Neither calculated nor measured, every value below is a machine-learned model's estimate of what the named method would find. Some random noise has been added.

When the N interstitial at the Si(111) face beneath a layer of Au3Zn (remark: an idealized interface) is treated with ML-r2SCAN, the dopant segregation energy (best interface site relative to the semiconductor interior, negative if the interface is preferred) is -1.54 eV.
Note that the ML-r2SCAN segregation energy (final minus initial energy as the dopant leaves the semiconductor interior for the best interface site) for P on a host lattice site at the VNi3 (relaxed from COD 1537762)/Si(110) interface (remark: an idealized interface) is -1.0 eV.
Evaluating the bulk-to-interface segregation energy for the Sc_i defect placed at the CuAl2-on-Si(001) interface (remark: an idealized interface) with ML-r2SCAN gives about -2.45 eV.
If you need the energy of segregation (dopant at the optimal interface site minus dopant in the semiconductor) for a single Pd interstitial at the Ge(001) face beneath a layer of WSi2 (remark: an idealized interface), ML-r2SCAN gives about -1.77 eV.
This section concerns one Cl atom in an interstitial position located at the SiGe(001)/Ti2Pd (relaxed from COD 1522585) boundary (remark: an idealized interface), whose interface segregation energy (lowest-energy interface site minus semiconductor bulk site) in ML-r2SCAN is about -2.8 eV.
ML-r2SCAN | the Fe_i defect at an interface site in the amorphous Dy0.9Si0.1O1.55/SiGe(001) stack (remark: an idealized interface; a learned potential made the glass) | best-site segregation energy (interface minus semiconductor interior) | about -2.6 eV
This section concerns substitutional N on the Si site at the plane of contact between MoN (rock salt) and Si(110) (remark: an idealized interface), whose segregation energy (best interface site versus semiconductor bulk, negative values favour pile-up) in ML-r2SCAN is -2.6 eV.
ML-r2SCAN predicts the interface segregation energy (referenced to the dopant inside the semiconductor, negative if the best interface site attracts it) for a single Sn atom replacing Ge sitting between the Zn (hcp) film and the Ge(001) surface (remark: an idealized interface) to be about -0.74 eV.
When an extra Na atom between lattice sites at the junction of Ti2Pd3 and Si(001) (remark: an idealized interface) is treated with ML-r2SCAN, the segregation energy (final minus initial energy as the dopant leaves the semiconductor interior for the best interface site) is -1.5 eV.
ML-r2SCAN puts the bulk-to-interface transfer energy (dopant energy at the best interface site minus that in the semiconductor) for the C_Si substitutional defect at the plane of contact between amorphous Al0.9Mg0.1O1.45 and SiGe(001) (remark: an idealized interface; a learned potential made the glass) at -1.4 eV.
The ML-r2SCAN data give the best-site segregation energy (interface minus semiconductor interior) for the In-on-Si substitution at the interface of V (bcc) on SiGe(001) (remark: an idealized interface) as -1.46 eV.
If ML-r2SCAN is used for Sn on a host lattice site sitting between the NiGe film and the Si(111) surface (remark: an idealized interface), the resulting interfacial segregation energy is -0.3 eV.
If you need the minimum segregation energy (interface minus semiconductor interior, at the most favourable site) for Sn on a host lattice site at the boundary between Ge(001) and a film of La5Si3 (remark: an idealized interface), ML-r2SCAN gives -0.5 eV.
Here the segregation energy (final minus initial energy as the dopant leaves the semiconductor interior for the best interface site) for the Be-on-Si substitution at the interface between Sc3RuC4 and Si(110) (remark: an idealized interface) is given by ML-r2SCAN as about -1.4 eV.
For Bi occupying one Si site at the boundary between SiGe(001) and a film of ZrSi2 (C49) (remark: an idealized interface), the ML-r2SCAN energy of segregation (dopant at the optimal interface site minus dopant in the semiconductor) is about -1.1 eV.
Going by ML-r2SCAN, the dopant segregation energy for the Nb_i defect at the interface between Sn (white tin) and Si(111) (remark: an idealized interface) should be -1.4 eV.
